Machine-learning estimates, not calculations

Q: What does surrogate r²SCAN+rVV10 give for tetragonal Pt2Si(101)/cubic Li2Te(111) (remark: this method failed a lab check: work of separation)?
A: The work of separation is 1 J/m².

Q: What does surrogate r²SCAN+rVV10 give for Fm-3m Rb2O(111) on P42/mnm SnO2(101)?
A: The work of separation is 0.8 J/m².

Task: estimate the surrogate r²SCAN+rVV10 result for hexagonal ZrB2(10-11)/body-centered cubic W(110).
Answer: work of separation 4.8 J/m²

Task: estimate the surrogate r²SCAN+rVV10 result for cubic VH2(111)/post-perovskite CaPtO3(110) (remark: this method failed a lab check: work of separation).
Answer: work of separation 3.2 J/m²

Task: estimate the surrogate r²SCAN+rVV10 result for trigonal Ta2C(0001)/rhombohedral RbSmO2(10-11) (remark: this method failed a lab check: work of separation).
Answer: work of separation 1.1 J/m²

Task: estimate the surrogate r²SCAN+rVV10 result for body-centered cubic Nb(100)/cubic BeS(110) (remark: this method failed a lab check: work of separation).
Answer: work of separation 1.7 J/m²

Task: estimate the surrogate r²SCAN+rVV10 result for orthorhombic GdScO3(001)/orthorhombic La3TaO7(001).
Answer: work of separation 1.7 J/m²

Q: What does surrogate r²SCAN+rVV10 give for hexagonal PbI2(0001) [4H polytype]/cubic Li2S(111)?
A: The work of separation is 0.2 J/m².

Task: estimate the surrogate r²SCAN+rVV10 result for the Bi(0001)/AlF3(01−12) interface (remark: this method failed a lab check: a work of adhesion's change between two substrates).
Answer: work of separation 0.2 J/m²

Task: estimate the surrogate r²SCAN+rVV10 result for tetragonal Mn2Au(103)/trigonal SrZn2As2(10-11) (remark: this method failed a lab check: work of separation).
Answer: work of separation 1.3 J/m²

Task: estimate the surrogate r²SCAN+rVV10 result for rhombohedral Sb2Te3(0001)/tetragonal Sr4P2O(101).
Answer: work of separation 0.6 J/m²

Task: estimate the surrogate r²SCAN+rVV10 result for hexagonal SrPd5(0001)/cubic YMg(111).
Answer: work of separation 5 J/m²

Task: estimate the surrogate r²SCAN+rVV10 result for body-centered cubic Li(100)/monoclinic MoO2(010).
Answer: work of separation 2.1 J/m²

Q: What does surrogate r²SCAN+rVV10 give for rhombohedral B13C2(0001)/hexagonal Al5C3N(0001) (remark: this method failed a lab check: work of separation)?
A: The work of separation is 2.4 J/m².

Task: estimate the surrogate r²SCAN+rVV10 result for hexagonal AuSn(10-10)/cubic PtP2(100) (remark: this method failed a lab check: work of separation).
Answer: work of separation 1.6 J/m²

Q: What does surrogate r²SCAN+rVV10 give for the Ir(111)/MoSi2(110) interface (remark: this method has passed no lab check, and failed one on pairs that react)?
A: The work of separation is 4.6 J/m².

Q: What does surrogate r²SCAN+rVV10 give for the Mg(0001)/Y-terminated YB2(0001) interface (remark: this method has passed no lab check, and failed one on pairs that react)?
A: The work of separation is 1.6 J/m².

Q: What does surrogate r²SCAN+rVV10 give for cubic RuAl(110)/tetragonal Fe2B(211)?
A: The work of separation is 4.2 J/m².

Q: What does surrogate r²SCAN+rVV10 give for hexagonal MoTe2(0001)/hexagonal Na3Sb(10-10)?
A: The work of separation is 0.3 J/m².

Task: estimate the surrogate r²SCAN+rVV10 result for body-centered cubic W(110)/rhombohedral BiFeO3(11-20) (remark: this method failed a lab check: work of separation).
Answer: work of separation 3.3 J/m²

Task: estimate the surrogate r²SCAN+rVV10 result for the In(101)/Ti2N(110) interface (remark: this method has passed no lab check, and failed one on pairs that react).
Answer: work of separation 2.7 J/m²

Task: estimate the surrogate r²SCAN+rVV10 result for the Tl(0001)/4H-structured SiC(10−10) interface (remark: this method failed its lab check).
Answer: work of separation 1.6 J/m²

Q: What does surrogate r²SCAN+rVV10 give for tetragonal TiAl3(101)/Td-TaIrTe4(001)?
A: The work of separation is 1.1 J/m².

Task: estimate the surrogate r²SCAN+rVV10 result for Fm-3m Cs2TeCl6(111) on P-3m1 BaMg2Sb2(0001).
Answer: work of separation 0.3 J/m²